# Properties predicted by machine learning for possibly hypothetical materials

According to ML-r²SCAN, La4O9Sr3 (No. 71) (remark: without LO-TO splitting) has a highest phonon wavenumber at q = 0 (without LO–TO splitting) of 553 cm-1.
At the ML-r²SCAN level, Cs3GeH2NO3 (No. 2) shows a high-frequency dielectric constant of 2.87.
According to ML-HSE06, Al2Se6Zn3 (No. 146) has a predicted E_g of 2.85 eV.
According to ML-HSE06, on the structure from r²SCAN, Ga3O6Sc (No. 71) has an electronic contribution to the relative permittivity at the HSE06 level of 3.77.
According to ML-r²SCAN, Al13Mg32Y13(0 1 0) surface (No. 8) has an electron work function of 3.57 eV.
According to ML-r²SCAN, a ZrZn2/β-Ga2O3(100) Schottky contact has an interface energy per unit area of -1.79 J/m2.
According to ML-HSE06, AlNbO6Pb2 (No. 225) has a predicted E_g of 3.58 eV.
According to ML-r²SCAN+rVV10 with HSE06 band edges, Pm-3m LaMg(100) on P42/mnm SnO2(100) (remark: this method failed a lab check) has an n-type barrier height of -0.72 eV.